Neural-network predictions for known or invented materials (not first-principles results).

the InxAl1−xAs (x = 0.4375)/In0.6875Al0.3125As0.6875P0.3125 heterojunction, coherently strained to (001)-oriented InAs was studied in ML-HSE06 + spin-orbit coupling (remark: this method failed a lab check), where its hole barrier from the first layer into the second equals 0.01 eV.
The (0001) surface of Ag6InGa (space group R-3) was studied in ML-r²SCAN, where its surface energy equals 0.76 J/m².
Within ML-r²SCAN, Ti5O (space group Immm) is found to have a shear modulus of 73 GPa.
Tl2HgBr4 (space group I-42m) was studied in ML-r2SCAN+rVV10, where its formation energy equals -0.77 eV per atom.
Within ML-r2SCAN+rVV10 with HSE06 band edges, interstitial Mg in CdMgS2 (space group I-42d) (remark: further charges may be stable) is found to have a transition level above valence band (0/-1) of 3.46 eV.
Within ML-r²SCAN, the (0001) surface of barium cadmium niobate (space group P-3m1) is found to have a surface energy of 1.09 J/m².
Pbcn Mo2C(010) on I-42d ZnSnSb2(110) was studied in ML-r2SCAN+rVV10 with HSE06 band edges (remark: this method failed a lab check), where its electron barrier equals 0.30 eV.
Within ML-HSE06, Na2ZnO2 (space group Ibam) is found to have an electronic permittivity of 2.94.
A vanadium-on-phosphorus substitution in In2SbP (space group P-4m2) was studied in an ML model of the study of a defect (r2SCAN+rVV10, against HSE06's band edges) (remark: further charges may be stable), where its defect's formation energy in mid-gap, under the growth that favours it equals 2.25 eV.
amorphous As69Al26Ti5 oxynitride with 33% N was studied in an ML model of a learned potential, where its density equals 3.89 g/cm³.
Within ML-r2SCAN+rVV10, an I41/amd Mo2N(001)/Fm-3m SrSe(100) junction (remark: this method failed a lab check) is found to have a work of separation of 0.99 J/m².
Within ML-HSE06, Ni on Mg's site in MgS (space group R3m) (remark: further charges may be stable) is found to have a transition level above valence band (+1/0) of 0.52 eV.